# Approximate values from a learned model for known or invented materials (not first-principles results)

Q: What does ML-r2SCAN meta-GGA give for RbTaO3 (rubidium tantalate) [Pna21, no. 33] (300 K)?
A: The 100 × κ_C/(κ_P + κ_C) is 21.

Q: What does ML-r2SCAN meta-GGA give for Ba2NpGa2O7 [C2/m, no. 12] (300 K)?
A: The 100 × κ_C/(κ_P + κ_C) is 12.

Task: estimate the ML-r2SCAN meta-GGA result for Tb3GaO6 [Cmc21, no. 36] (300 K).
Answer: 100 × κ_C/(κ_P + κ_C) 6

Q: What does ML-r2SCAN+rVV10 give for KBiSiSe4 [C2/c, no. 15] (300 K)?
A: The 100 × κ_C/(κ_P + κ_C) is 27.

Task: estimate the ML-r2SCAN meta-GGA result for In12Bi6Te29S4 [P21, no. 4] (300 K).
Answer: 100 × κ_C/(κ_P + κ_C) 25

Q: What does ML-r2SCAN+rVV10 give for CoMnCr4S8 [F-43m, no. 216] (300 K)?
A: The 100 × κ_C/(κ_P + κ_C) is 1.

Task: estimate the ML-r2SCAN meta-GGA result for Ca2OSe [R-3m] (at 300 K).
Answer: 100 × κ_C/(κ_P + κ_C) 2

Task: estimate the ML-r2SCAN+rVV10 result for HgS (mercury sulfide) [Imma, no. 74] (300 K).
Answer: 100 × κ_C/(κ_P + κ_C) 9